| Formula | Symmetry | Functional | Remark | Result |
|---|---|---|---|---|
| YbCrSb3 | P21/m | ML-r2SCAN | - | shear elastic modulus 24.5 GPa |
| GeMoSe₅ | P2₁/c | ML-r²SCAN+rVV10 | without LO-TO splitting | highest phonon wavenumber at q = 0 (without LO–TO splitting) 340 cm-1 |
| amorphous Fe₈₀Zr₂₀ | - | ML-r2SCAN | a learned potential made the glass; the modulus is about 15% above a fully relaxed glass's | modulus of elasticity in tension 121 GPa |
| LaGd6Cu4BiPt4O24 | P-1 | ML-r²SCAN+U | - | shear elastic modulus 64 GPa |